{"formula": "Ba₄In₂Si₂O₁₁", "sg": "C2, no. 5", "case": "neutral oxygen vacancy defect (Vac_{O}), O-rich", "xc": "ML-r²SCAN", "energy of formation [eV]": 4.40}
{"formula": "Eu2BN2I", "sg": "P-1", "xc": "ML-r²SCAN", "bulk modulus K [GPa]": 41.1}
{"formula": "amorphous SiO₂–HfO₂ dielectric stack whose thallium oxide interlayer contains 10.9×10¹⁴ cations per square centimetre", "xc": "ML-r²SCAN", "remark": "a learned potential made the glass; this method failed a lab check; the HfO2 is largely crystalline", "change in threshold voltage [V]": -1.157}
{"formula": "IrPTe", "sg": "Pbca, no. 61", "case": "substitutional germanium impurity at the phosphorus site (Ge_{P})", "xc": "ML-r2SCAN with HSE06 band edges", "remark": "further charges may be stable", "E(−/0) - E_VBM [eV]": 0.00}
{"formula": "P4/nmm NdOCl(001) on P21/c La2SiO5(010)", "xc": "ML-r2SCAN+rVV10 with HSE06 band edges", "remark": "4f levels left out", "valence band offset ΔEv (positive if lower in La₂SiO₅) [eV]": -0.46}
{"formula": "tetragonal BaTiO₃ (110)/tetragonal WO₃ (001)", "xc": "ML-r2SCAN+rVV10 with HSE06 band edges", "valence band offset ΔEv (positive if lower in WO₃) [eV]": 0.86}
{"formula": "amorphous 20.7La₂O₃·38.6SiO₂·17.2B₂O₃·23.4ZrO₂", "xc": "ML-r2SCAN with HSE06's shift", "remark": "a learned potential made the glass; this method failed a lab check", "estimated Tauc band gap [eV]": 5.84}
{"formula": "ZrZn₃GaBO₈", "sg": "Pbam, no. 55", "xc": "ML-HSE", "estimated energy gap [eV]": 4.34}